At the ML-r2SCAN+rVV10 level, a (0 0 1)-oriented surface of TaAg3Se4 in #121 shows an E_vac − E_VBM of 5.82 eV.
At the ML-r2SCAN with HSE06 band edges level, a manganese atom occupying a zinc lattice site in ZnCu2GeS4 in #121 (at the defect's most favorable μ limit) (remark: further charges may be stable) shows a ΔHf (EF = E_VBM + Eg/2) of -0.07 eV.
At the ML-BEEF-vdW, on RPBE's structures level, a (30-32)-oriented surface of Fe2P-type Ni2P shows a BEEF-vdW adsorption energy of OOH of 3.35 eV.
At the ML-r2SCAN+rVV10 with HSE06 band edges level, the Amm2 BaTiO3 (010)/P3_121 AlPO4 (0001) heterojunction shows a band offset VBM(film) − VBM(substrate) of 1.33 eV.
According to ML-RPBE, a (0 0 1)-oriented surface of Ga6Co4Gd in #121 has a H adsorption energy (RPBE) of -0.54 eV.
According to ML-r2SCAN+D4, Rb2SiCl6 in #225 has an estimated bandgap of 3.57 eV.
According to ML-r2SCAN, the Rh3Se8/ZnS (110) interface has a specific interface energy γi of 0.93 J m⁻².
At the ML-r2SCAN+rVV10 level, a-Ge61Se22Ga17 (remark: a learned potential made the glass) shows an E_form of -0.05 eV/atom.